Estimates, from a fitted model

# ML-estimated Young's modulus [gigapascals]; ML-estimated thermal conductivity [W/m·K]
PtB2 | 242 41
TmS4Al8 | 93 14
Au2S3 | 37.0 3.1
Ti2Ta3C4N | 494 30
Mn5Si0.63P0.37B2 | 277 9
NdIn0.46Sc0.54O3 | 193 3.1
Ta7Rh6 | 258 19
Gd2Te2O7 | 100 1.8
IrSeO4 | 93 4.5
CrIrCo | 383 33
Nb1.51Fe1.49 | 215 15
SrAg0.47Ge3.53 | 77 12
Ti0.65Ta0.1034Zr0.0066Nb0.24C | 488 27
Ti3GeN2 | 312 15
Ti3Si0.54Ge0.46C2 | 319 31
Ti0.885Cr0.112O0.0014S0.0004 | 109 10